Surrogate-model predictions

According to estimated r2SCAN+rVV10, P42/mnm RuO2(110) on Pnma NiSi(011) has a W_sep of 2.51 J m-2. At the estimated r2SCAN+rVV10 level, the strontium (111)/FeSi-structured rhodium silicide (001) interface (remark: this method has passed no lab check, and failed one on pairs that react) shows a W_sep of 1.97 J m-2. According to estimated r2SCAN+rVV10, cubic Laves phase LuIr2 (110) grown on B2 NdHg (110) has a W_sep of 3.47 J m-2. According to estimated r2SCAN+rVV10, body-centered cubic tungsten (100) grown on tetragonal tin (100) has a W_sep of 3.58 J m-2. According to estimated r2SCAN+rVV10, orthorhombic lanthanum indate (110) grown on chalcopyrite magnesium germanium phosphide (100) has a W_sep of 1.73 J m-2. According to estimated r2SCAN+rVV10, trigonal tantalum hemicarbide (10-10) grown on cubic lithium selenide (110) (remark: this method failed a lab check: work of separation) has a W_sep of 1.44 J m-2. According to estimated r2SCAN+rVV10, Cu3Au(111) on LiAlO2(100) (γ-LiAlO2 structure) (remark: this method failed a lab check: a work of adhesion's change between two substrates) has a W_sep of 0.56 J m-2. At the estimated r2SCAN+rVV10 level, L12-ordered CuAu3 (110) grown on orthorhombic platinum silicide (011) shows a W_sep of 2.49 J m-2. According to estimated r2SCAN+rVV10, P6422 TaSi2(0001) on I4/mmm La2BiO2(101) has a W_sep of 1.72 J m-2. At the estimated r2SCAN+rVV10 level, Pnnm Zr2Se(010) on Im-3m Na(110) shows a W_sep of 1.01 J m-2. According to estimated r2SCAN+rVV10, CsCl-type VTc (110) grown on cubic zinc gallate (110) (remark: this method failed a lab check: work of separation) has a W_sep of 2.15 J m-2. According to estimated r2SCAN+rVV10, cubic thorium mononitride (111) grown on hexagonal LiPd (0001) has a W_sep of 3.84 J m-2. According to estimated r2SCAN+rVV10, anti-ThCr2Si2-type La2BiO2 (101) grown on tetragonal Hf3Si2 (110) has a W_sep of 2.55 J m-2. At the estimated r2SCAN+rVV10 level, orthorhombic strontium carbonate (101) grown on cubic boron phosphide (100) shows a W_sep of 0.89 J m-2. At the estimated r2SCAN+rVV10 level, trigonal CuScS2 (11-20) grown on tetragonal rubidium azide (001) shows a W_sep of 0.82 J m-2. At the estimated r2SCAN+rVV10 level, cubic SrTl (100) grown on cubic LuMg (100) shows a W_sep of 2.26 J m-2.